{"compound": "CdCl2(0001) [R-3m]/Cu(100) [Fm-3m] junction, fit 2", "method": "ML-r2SCAN+rVV10", "remark": "this method failed a lab check", "ideal work of separation (W_sep) [J m-2]": 0.5}